Every entry in this file is a machine-learned estimate of what the listed functional would return, not a calculated or measured result. Some random noise has been added.

For reference, the ML-predicted HSE06 trapping energy (energy released when the neutral cluster binds one more neutral interstitial) for the defect in silicon made by adding a single Nb interstitial to the Zn3V complex is 2.20 eV.
Evaluating the overall binding energy for a vacancy whose nearest neighbours include one N and two Al in Si (Fd-3m) (remark: all defects neutral) with ML-predicted HSE06 gives about 4.80 eV.
Estimated binding energy (separated minus paired, all defects neutral) for W at a site normally held by Ge as a nearest neighbour of N at an interstitial site in germanium (ML-predicted HSE06): 2.7 eV.
Estimated binding energy (drop in energy from two distant neutral defects to one neutral pair) for one N atom in place of a host Ge atom immediately neighbouring the La-on-Si substitution in SiGe (F-43m) (ML-predicted HSE06): 3.93 eV.
When a complex of substitutional Cl on the Ge site and the Br_Ge substitutional defect at nearest-neighbour separation in Ge is treated with ML-predicted HSE06, the neutral binding energy (referenced to the two isolated neutral defects, positive if pairing is favoured) is about 1.9 eV.
Method: ML-predicted HSE06; property: defect binding energy (pair and separate parts all uncharged, positive means bound); structure: an interstitial H atom adjacent to an extra Pd atom between lattice sites in SiGe, ordered as zinc blende (the real alloy is random); value: 1.0 eV.
Applied to a monovacancy with four Be substituted in its first shell in Si (Fd-3m) after capturing Zr at an interstitial site, ML-predicted HSE06 gives the interstitial trapping energy (energy before capture minus energy after, neutral charge states throughout) as about 2.2 eV.
Question: For a pair of adjacent defects in SiGe, ordered as zinc blende (the real alloy is random) comprising one O atom in place of a host Si atom and a single Sr atom replacing Ge, what is the neutral binding energy (referenced to the two isolated neutral defects, positive if pairing is favoured) in ML-predicted HSE06? Answer: 3.5 eV.
The ML-predicted HSE06 total binding energy (fully separated minus clustered, neutral charge states throughout) for the SeN3V cluster in Ge (Fd-3m) is about 7.84 eV.
Evaluating the complex binding energy (sum of the two neutral formation energies minus that of the neutral pair) for a complex of In occupying one Ge site and the Na interstitial at nearest-neighbour separation in SiGe, ordered as zinc blende (the real alloy is random) with ML-predicted HSE06 gives 1.89 eV.
In this work, the binding energy (cost of moving the two defects far apart, all species neutral) for a single Cu interstitial adjacent to the N-on-Ge substitution in Ge (Fd-3m) at the ML-predicted HSE06 level is about 1.8 eV.
The predicted binding energy (energy released when two neutral defects form a neutral pair) for the 1NN complex of Sr at a site normally held by Si with one B atom in an interstitial position in Si (Fd-3m), using ML-predicted HSE06, is about 3.2 eV.
The table lists the ML-predicted HSE06 binding energy (energy released when two neutral defects form a neutral pair) for SiGe (F-43m) containing C at an interstitial site and a single Ge vacancy as nearest neighbours as 3.5 eV.
When a vacancy whose nearest neighbours include three C in silicon with interstitial F attached is treated with ML-predicted HSE06, the incremental binding energy (separate cluster and interstitial minus the combined complex, all neutral) is 3.3 eV.
For the association energy (energy released on pairing, with all species neutral) for the Ag_Si substitutional defect and a single Au atom replacing Ge in adjacent positions in the SiGe, ordered as zinc blende (the real alloy is random) lattice, the ML-predicted HSE06 value is about 0.9 eV.
